To the reader: each result here is what a machine-learned model estimates the named functional would give, not a calculation or measurement. Some random noise has been added.

Surrogate r2SCAN+rVV10 predicts the relaxed work of separation (cost per unit area of detaching the film, with the impurity on the more favourable face) for Al (001) in contact with TaSi2 (11-21) across an interface containing P impurities at 6.9e14 cm⁻² (remark: this method has passed no lab check, and failed one on pairs that react) to be 1.16 J m⁻².
Density functional theory with surrogate r2SCAN+rVV10 puts the film-substrate work of separation (including relaxation, with the impurity remaining on the surface where it is more stable) for Cd (0001) on Al-terminated Ti2AlN (0001) with H impurities at 5.6e14 cm⁻² between them (remark: this method has passed no lab check, and failed one on pairs that react) at 1.18 J m⁻².
Evaluating the relaxed work of separation for an interface holding N at 7.1 atoms per nm² between Rh (111) and LiTaO3 (10-10) (remark: not checked against measurements) with surrogate r²SCAN gives 0.34 J m⁻².
Turning to Ti-terminated TiB2 (0001) covered first with 6.3e14 N atoms per square centimetre and then with Be (0001) (remark: not checked against measurements), the surrogate r²SCAN relaxed interfacial work of separation amounts to 3.5 J m⁻².
Surrogate r2SCAN+rVV10 puts the relaxed work of adhesion for a layer of Cr (110) on a substrate of Na2O (111) with O impurities at 7.7e14 cm⁻² sandwiched between them (remark: this method failed a lab check: a work of adhesion's change between two substrates) at about 0.61 J m⁻².
Property: interfacial work of separation (both surfaces relaxed, impurity retained by the one that binds it more strongly); system: Sb (0001) bonded to corundum-structured Al2O3 (0001) with Al at a dose of 5.8e14 cm^-2 in between (remark: not checked against measurements); surrogate r²SCAN value: 0.9 J m⁻².
The surrogate r2SCAN+rVV10 data give the separation energy per unit area (after relaxation, impurity kept on the side that minimizes the energy) for NiAl (110) in contact with HfN (001) across an interface containing F at an areal density of 12.0 nm^-2 (remark: this method has passed no lab check, and failed one on pairs that react) as 0.8 J m⁻².
Question: For the NiAl (110)/MoC (10-10) interface after the addition of an amount of C equivalent to 0.83 ML (remark: not checked against measurements), what is the relaxed separation work (lower of the values for leaving the impurity on the film or on the substrate) in surrogate r²SCAN? Answer: 2.0 J m⁻².
Our surrogate r²SCAN estimate of the relaxed adhesion energy (work per area to split the interface, minimized over which surface keeps the impurity) for the NiAl (110)/Ni2B (112) boundary decorated with 5.3e14 atoms/cm² of F (remark: not checked against measurements) is 1.3 J m⁻².
If you need the interfacial work of separation for La (111) on Ti-terminated TiB2 (0001) with H at 0.88 monolayer coverage between them (remark: this method has passed no lab check, and failed one on pairs that react), surrogate r2SCAN+rVV10 gives 2.2 J m⁻².
